Learned estimates of DFT results for materials that may not exist:

NaTaO3/NaNb0.75Sb0.25O3 heterostructure, (001) orientation, at the in-plane lattice constant of BaTiO3
functional: an ML model of a dielectric-dependent hybrid + SOC
remark: this method failed a lab check
conduction band step from NaTaO3 to NaNb0.75Sb0.25O3: -0.7 eV

SrTiO3/AgTaO3 heterostructure, (001) orientation, at the in-plane lattice constant of La0.5Bi0.5Ga0.75Sc0.25O3
functional: an ML model of a dielectric-dependent hybrid + SOC
remark: this method failed a lab check
conduction band step from SrTiO3 to AgTaO3: 0.1 eV

KTaO3/LaAl0.75In0.25O3 on SrTiO3(001)
functional: an ML model of a dielectric-dependent hybrid + SOC
remark: this method failed a lab check
conduction band step from KTaO3 to LaAl0.75In0.25O3: 2.7 eV

K0.5Ag0.5NbO3/Ba0.5Pb0.5Sn0.25Ti0.75O3 on KTaO3(001)
functional: an ML model of a dielectric-dependent hybrid + SOC
remark: this method failed a lab check
conduction band step from K0.5Ag0.5NbO3 to Ba0.5Pb0.5Sn0.25Ti0.75O3: 0.4 eV

NaTaO3/BaZr0.5Sn0.5O3 heterostructure, (001) orientation, at the in-plane lattice constant of SrTiO3
functional: an ML model of a dielectric-dependent hybrid + SOC
remark: this method failed a lab check
conduction band step from NaTaO3 to BaZr0.5Sn0.5O3: 2.3 eV

NaTaO3/YSc0.5In0.5O3 heterostructure, (001) orientation, at the in-plane lattice constant of BaHf0.25Ti0.75O3
functional: an ML model of a dielectric-dependent hybrid + SOC
remark: this method failed a lab check
conduction band step from NaTaO3 to YSc0.5In0.5O3: 2.3 eV

Sr0.5Pb0.5Zr0.75Ti0.25O3/KNbO3 heterostructure, (001) orientation, at the in-plane lattice constant of Ba0.5Ca0.5ZrO3
functional: an ML model of a dielectric-dependent hybrid + SOC
remark: this method failed a lab check
conduction band step from Sr0.5Pb0.5Zr0.75Ti0.25O3 to KNbO3: -1.4 eV

Ba0.5Pb0.5TiO3/KNbO3 heterostructure, (001) orientation, at the in-plane lattice constant of SrTiO3
functional: an ML model of a dielectric-dependent hybrid + SOC
remark: this method failed a lab check
conduction band step from Ba0.5Pb0.5TiO3 to KNbO3: -0.5 eV